Surrogate-model predictions

Calculations on a nearest-neighbor pair of a Cu atom at an interstitial site and a Hf vacancy in m-HfO2 with estimated HSE06 yield a fixed-charge binding energy (q = -1) of 4.41 eV.
With ML-predicted HSE06, we obtain for a nearest-neighbor pair of nitrogen substituting for silicon and substitutional arsenic on the silicon sublattice in 4H-SiC [P63mc] (remark: shallow levels aren't counted) a thermodynamic charge transition level (+1/0) from the valence band of 1.93 eV.